Estimates, from a fitted model

# ML-estimated bulk modulus K [GPa]; ML-estimated melting point [kelvins]; ML-estimated highest Γ-point phonon frequency [cm⁻¹]; ML-estimated formation enthalpy [eV/at.]; ML-estimated mean atomic volume [Å^3]
Cd0.3Ca0.7F2, 87 1500 388 -3.68 13.2
Fe5In, 129 1500 286 0.04 13.3
In3FeO6, 194 2000 655 -1.86 12.2
SbTeCl3, 15.8 470 310 -0.70 30
Ba8Rb3CrCu4Se20, 30.7 1200 295 -1.28 29
BaBrCl, 31.6 1100 174 -2.83 31
H2W, 192 1100 1508 0.11 7.4
Cl(CeO2)3, 141 2200 592 -3.49 15.0
ZrTe6, 24.0 940 225 -0.45 33
FeCoSiO4, 138 1600 954 -2.16 10.7
Sr7Zn3Fe2O12, 103 1700 633 -2.50 14.6
HfN0.8836O0.0564, 261 3400 557 -1.95 11.7
Ti(WO4)2, 79 1600 1040 -2.46 16.6
Mn3P2Pd8 (P21/c), 146 1400 308 -0.51 14.6
ZrMn3Al10, 118 1500 413 -0.32 15.1
Ti3AlIn2, 103 1600 315 -0.30 18.2